At the ML-r2SCAN+rVV10 level, glassy P2O5-doped Ga2O3 (17 mol% P2O5) (remark: a learned potential made the glass) shows a density of 4.52 g/cm³.
According to ML-RPBE, Ta3V2Mo3 (001) in Immm has an adsorption energy of H by RPBE of -0.83 eV.
At the ML-r2SCAN level, Ni4SbPt2Au in R3m shows an estimated band gap of 0.00 eV.
According to ML-r2SCAN+rVV10, amorphous Mg32In28Sn26Si14 oxide (remark: a learned potential made the glass) has a density of 5.25 g/cm³.
According to ML-r2SCAN+rVV10, Cu4Ni3Te3S8 in I-42d has a plasma frequency of 1.77 eV.
At the ML-r2SCAN level, MgNi3Ge2 in P6/mmm shows a plasma frequency of 4.95 eV.
According to ML-r2SCAN+rVV10 on a learned potential's paths, I vacancy diffusion in EuOI in P4/nmm (path: the easiest) has a migration barrier of 0.69 eV.
At the ML-r2SCAN level, Sb5SeF5 in C2/m shows an estimated band gap of 0.70 eV.